Surrogate-model predictions

Si(111) (Fd-3m) with a BaTiO₃(100) (Amm2) overlayer by estimated r2SCAN+rVV10 → interface separation energy 1.96 J m⁻²
CuZn(110) on PtCoO2(11−20) (delafossite structure) by estimated r2SCAN+rVV10 (remark: this method has passed no lab check, and failed one on pairs that react) → work of interfacial separation per unit area 2.35 J m⁻²
NiO(100) (Fm-3m) with an InN(11-20) (P6₃mc) overlayer by estimated r2SCAN+rVV10 → interface separation energy 1.25 J m⁻²
Fm-3m Au(100) on Pnma Ni2Si(101) by estimated r2SCAN+rVV10 → interface separation energy 2.87 J m⁻²
Sr₂PdO₃(001) (Immm) with a Ti₅Se₄(100) (I4/m) overlayer by estimated r2SCAN+rVV10 (remark: this method failed a lab check: work of separation) → interface separation energy 0.27 J m⁻²
V₂AlC(0001) (P6₃/mmc) with an YCu₅(10-10) (P6/mmm) overlayer by estimated r2SCAN+rVV10 → interface separation energy 3.6 J m⁻²
TaNi₂(112) (I4/mmm) with a NbB(001) (Cmcm) overlayer by estimated r2SCAN+rVV10 → interface separation energy 5.2 J m⁻²
Ba₂ZnSb₂(110) (Ibam) with a HfTe₂(0001) (P-3m1) overlayer by estimated r2SCAN+rVV10 (remark: this method failed a lab check: work of separation) → interface separation energy 0.45 J m⁻²
CuSbS₂(001) (Pnma) with a Bi₂O₂S(110) (Pnnm) overlayer by estimated r2SCAN+rVV10 → interface separation energy 0.55 J m⁻²
Fd-3m YRh2(100) on P42/nmc ZrO2(100) by estimated r2SCAN+rVV10 (remark: this method failed a lab check: work of separation) → interface separation energy 2.19 J m⁻²
MoB₂(01-12) (R-3m) with a TiRu(110) (Pm-3m) overlayer by estimated r2SCAN+rVV10 → interface separation energy 4.07 J m⁻²
Pm-3n V3Sn(100) on P-62m Pt2Ge(10-10) by estimated r2SCAN+rVV10 → interface separation energy 4.08 J m⁻²
ZnP₂(001) (P4₃2₁2) with a Mo₃Ga(111) (Pm-3n) overlayer by estimated r2SCAN+rVV10 (remark: this method failed a lab check: work of separation) → interface separation energy 2.67 J m⁻²
Pnma BaBr2(100) on R3m GeTe(11-20) by estimated r2SCAN+rVV10 → interface separation energy 0.31 J m⁻²
MnF₂(100) (P4₂/mnm) with a W(100) (Im-3m) overlayer by estimated r2SCAN+rVV10 (remark: this method failed a lab check: work of separation) → interface separation energy 1.92 J m⁻²
Fd-3m Bi2Ru2O7(110) on P4/nmm ZrS(001) by estimated r2SCAN+rVV10 → interface separation energy 2.19 J m⁻²